Output of a DFT surrogate for real and hypothetical materials (not calculations)

With ML-r²SCAN+rVV10, we obtain for arsenic-boron-tellurium glass (31 at.% As, 12 at.% B and 57 at.% Te) (remark: a learned potential made the glass) a volumetric mass density of 5.14 g cm⁻³.
Calculations on the (101) Tm₃FeO surface [Pnma, no. 62] with ML-r²SCAN+rVV10 yield an E_surf of 1.49 J m⁻².
With ML-r²SCAN, we obtain for the (101) Lu₃Cr₄Si₄ surface [Immm, no. 71] a work function φ of 3.35 eV.
With ML-r²SCAN, we obtain for nickel-germanium-nitrogen glass (51 at.% Ni, 9 at.% Ge and 40 at.% N) (remark: a learned potential made the glass) a volumetric mass density of 6.00 g cm⁻³.
With ML-r²SCAN+rVV10, we obtain for Ba3ZrO5 [I4/mcm] a hole effective mass of 1.38 mₑ.
With ML-r²SCAN+rVV10, we obtain for Zr₁₆.₂Si₁₄.₉In₂.₇O₆₆.₂ glass (remark: a learned potential made the glass) a volumetric mass density of 4.09 g cm⁻³.
With ML-r²SCAN, we obtain for amorphous Si75Hf25 oxynitride with 18% N (remark: a learned potential made the glass) a static dielectric constant of 7.12.
With ML-r²SCAN+rVV10, we obtain for monolayer PdSe2 on Ti2CCl2 a Wad (unrelaxed) of 0.22 J m⁻².